Estimates, from a fitted model

Columns: ML-estimated linear thermal expansion coefficient [ppm/K]; ML-estimated Debye temperature [kelvin]; ML-estimated mean atomic volume [Å³]; ML-estimated Young's modulus [GPa]; ML-estimated formation energy [eV/atom]
Ni1.9Pt0.1TiGa: 14 336 12.85 150 -0.47
Ge2Pd: 15 257 16.96 100 -0.34
NaLa12TbGa6O29: 9 393 15.37 130 -3.30
Se4SiZr: 11 224 24.8 52 -1.03
V5SiC2: 9 660 11.15 330 -0.62
BaGeTeO6: 8 394 14.51 120 -2.06
Pb0.9Cd0.1Te: 21 167 33.0 58 -0.36
MgAg0.8075Cu0.1425Se: 18 243 20.6 61 -0.79